Machine-learning estimates, not calculations

compound	theory	remark	work of separation [J/m^2]
TiAl(101)/ZrSi2(001) stack	ML-predicted r2SCAN+rVV10	this method has passed no lab check, and failed one on pairs that react	3.13
F-43m BeS(100) on Fd-3m ZnAl2S4(100)	ML-predicted r2SCAN+rVV10	-	2.19
Pm-3m Cu3Au(100) on Pm-3m CsAu(100)	ML-predicted r2SCAN+rVV10	this method failed a lab check: work of separation	1.5
Im-3m V(110) on P6_222 NbGe2(10-10)	ML-predicted r2SCAN+rVV10	-	4.03
P63/mmc Pt2B(0001) on I-42m NiSi3P4(100)	ML-predicted r2SCAN+rVV10	this method failed a lab check: work of separation	2.65
Cu(001)/MoO2(100) stack	ML-predicted r2SCAN+rVV10	this method has passed no lab check, and failed one on pairs that react	1.59
Fm-3m Au(111) on Pm-3n Nb3Te(111)	ML-predicted r2SCAN+rVV10	-	3.32
I-42d CuGaSe2(110) on F-43m GaP(110)	ML-predicted r2SCAN+rVV10	-	1.56
R-3m Bi2Te3(0001) on P2_1/c Ba2Bi2O5(10-1)	ML-predicted r2SCAN+rVV10	-	0.28
I4_1md NbP(001) on P6_3/mmc Zn(0001)	ML-predicted r2SCAN+rVV10	-	3.18
P63/mmc CrSb(0001) on P63/mcm Zr5Ge3(0001)	ML-predicted r2SCAN+rVV10	-	3.1
F-43m ZnSe(111)B on F-43m InP(111)B	ML-predicted r2SCAN+rVV10	-	0.95
Fd-3m Bi2Ru2O7(110) on P42/nmc HfO2(100)	ML-predicted r2SCAN+rVV10	this method failed a lab check: work of separation	2.85
R-3m Sr3V2O8(01-12) on F-43m AlP(110)	ML-predicted r2SCAN+rVV10	-	1.52
P42/nmc ZrO2(101) on P63/mmc InSe(0001)	ML-predicted r2SCAN+rVV10	-	0.32
Fd-3m LiGa(111) on P63mc Ru7B3(0001)	ML-predicted r2SCAN+rVV10	-	3.29
I41/amd Mg2NF(101) on Pm-3m Sr3BiN(100)	ML-predicted r2SCAN+rVV10	-	0.81
Pd(001)/B-terminated VB2(0001) stack	ML-predicted r2SCAN+rVV10	this method has passed no lab check, and failed one on pairs that react	4.35
P6_3/mmc Ru(0001) on P-3m1 SrMg2N2(0001)	ML-predicted r2SCAN+rVV10	this method failed a lab check: work of separation	1.65
Fd-3m NdMg2(111) on R-3m Sr3P2O8(0001)	ML-predicted r2SCAN+rVV10	this method failed a lab check: work of separation	0.75
P63/mmc Ru(0001) on P63/mmc Os(10-10)	ML-predicted r2SCAN+rVV10	-	5.65
P6422 TaSi2(0001) on R-3m Cs2O(0001)	ML-predicted r2SCAN+rVV10	this method failed a lab check: work of separation	0.51
P4/mmm TiAlN2(110) [rock salt (100)] on P6_3/mmc NbSe2(0001)	ML-predicted r2SCAN+rVV10	-	1.55
Pm-3m NiAl(111) on P-3m1 CaMg2N2(0001)	ML-predicted r2SCAN+rVV10	this method failed a lab check: work of separation	1.82